Surrogate-model predictions

HfZrO4 [Pc], Li on Hf's site next to P on Hf's site, an ordered alloy; ML-DFT-HSE06 (remark: shallow levels aren't counted); (6−/4−) transition level above the valence band: 5.41 eV
HfO2 [Pca21], Cr migration by the interstitial mechanism, polar orthorhombic, charge +2; ML-DFT-r2SCAN; migration barrier: 2.64 eV